At the ML-r2SCAN level, melt-quenched amorphous B0.65Si0.25Ti0.1O1.675 (remark: a learned potential made the glass) shows a static dielectric constant of 4.25.
At the ML-r2SCAN level, melt-quenched amorphous Ge0.44Ti0.34Hf0.14Te0.08O2 (remark: a learned potential made the glass) shows a static dielectric constant of 13.1.
At the ML-r2SCAN level, melt-quenched amorphous Ge29Sb16Se47Te8 (remark: a learned potential made the glass) shows a static dielectric constant of 21.3.
At the ML-r2SCAN level, melt-quenched amorphous Ge30S25Se45 (remark: a learned potential made the glass) shows a static dielectric constant of 7.49.
At the ML-r2SCAN level, melt-quenched amorphous Si0.72Ti0.17Ge0.11O2 (remark: a learned potential made the glass) shows a static dielectric constant of 4.98.
According to ML-r2SCAN, amorphous H29Si22N27C22 at 2.561 g/cm³ (remark: a learned potential made the glass) has a static dielectric constant of 7.28.
According to ML-r2SCAN, melt-quenched amorphous Si0.56Zn0.27P0.17O1.815 (remark: a learned potential made the glass) has a static dielectric constant of 5.34.
At the ML-r2SCAN level, melt-quenched amorphous Hf0.44Zr0.34La0.16W0.06O1.98 (remark: a learned potential made the glass) shows a static dielectric constant of 21.3.
According to ML-r2SCAN, melt-quenched amorphous Al0.72Ta0.17Hf0.06Si0.05O1.73 (remark: a learned potential made the glass) has a static dielectric constant of 10.5.
At the ML-r2SCAN level, melt-quenched amorphous Si0.8Bi0.2O1.9 (remark: a learned potential made the glass) shows a static dielectric constant of 6.06.
According to ML-r2SCAN, melt-quenched amorphous Al0.45Ta0.35Ge0.2O1.95 (remark: a learned potential made the glass) has a static dielectric constant of 10.8.
According to ML-r2SCAN, melt-quenched amorphous Si0.67Sr0.23Mg0.1O1.67 (remark: a learned potential made the glass) has a static dielectric constant of 6.79.
According to ML-r2SCAN, amorphous Si40Al25Zn24Ba11 oxide (remark: a learned potential made the glass) has a static dielectric constant of 7.8.
At the ML-r2SCAN level, amorphous Si95Hf5 oxide (remark: a learned potential made the glass) shows a static dielectric constant of 4.09.
According to ML-r2SCAN, melt-quenched amorphous In0.48Ge0.39Ta0.13O1.825 (remark: a learned potential made the glass) has a static dielectric constant of 13.2.
According to ML-r2SCAN, amorphous Mg43B40Si17 oxide (remark: a learned potential made the glass) has a static dielectric constant of 6.44.